formula, symmetry, case, method, ionization energy [eV]
B3As2Te6, R-3m, "(0001) slab, from the bulk band edges", ML-r²SCAN+rVV10, 4.62